film of amorphous Ta₀.₇In₀.₃O₂.₂ on 4H-SiC | ML-r2SCAN with hybrid band edges (remark: a learned potential made the glass; this method failed a lab check) | electron barrier height: 0.05 eV
NaV(NO₄)F in P1̄ | ML-r2SCAN+U | effective mass of electrons: 6.2 m_e
a-Ti-Nb-Si-O (cation ratio Ti:Nb:Si = 70:17:13) | ML-r2SCAN+rVV10 (remark: a learned potential made the glass) | formation energy per atom (E_form): -3.16 eV atom⁻¹
Ba₂Zn₂Ge₃ in C2/m, (010) facet | ML-GGA-PBEsol | surface energy γ: 0.70 J m⁻²
BaSi on GaN(000-1) | ML-r²SCAN | interfacial energy: 0.91 J m⁻²
cubic Nb₃Sn(110) contact to cubic Si(100) | ML-r2SCAN+rVV10 with HSE06 band edges (remark: this method failed a lab check) | n-type Schottky barrier height: 0.44 eV
amorphous Te49Hf26Nb25 oxide | ML-r2SCAN+rVV10 (remark: a learned potential made the glass) | density ρ: 5.97 g/cm^3
amorphous Si67La27Mo6 oxide | ML-r2SCAN+rVV10 (remark: a learned potential made the glass) | density ρ: 3.75 g/cm^3